# Surrogate-model predictions for materials that may not exist

ML-r2SCAN meta-GGA run on (1 1 1) CuNi3Pt4 surface [Fd-3m, No. 227] finished: r2SCAN Ead(NH3) = -1.1 eV
ML-RPBE run on (1 1 0) AgCdVO4 surface [Pnma, No. 62] finished: ΔE_N (RPBE) = 2.5 eV
ML-RPBE run on (2 0 1) Sc3TaN4 surface [Cmmm, No. 65] finished: ΔE_N (RPBE) = 1.0 eV
ML-r2SCAN meta-GGA run on Ga24GeNp22Te [P-4m2], (100) surface finished: meta-GGA (r2SCAN) adsorption energy for *H = -0.6 eV